# Output of a DFT surrogate for possibly hypothetical materials (not first-principles results)

With ML-DFT-r2SCAN, we obtain for the crystalline WFeC2–a-ZrO2 interface (remark: a learned potential made the glass; this method failed a lab check) an effective work function of 4.40 eV.